Estimated by a model fitted to DFT

1. α-Al₂O₃, Nb_{Al}–Li_{Al} center: ML-estimated HSE (remark: shallow levels aren't counted) transition level below conduction band (0/-1) 3.39 eV